Rough figures, taken from calculations and perturbed at random

Formula	Space group	System	Method	Migration barrier (in all three dimensions) [eV]
BN	F-43m	La_B–V_B pair in charge state -3, zinc-blende	approximate r2SCAN	5.16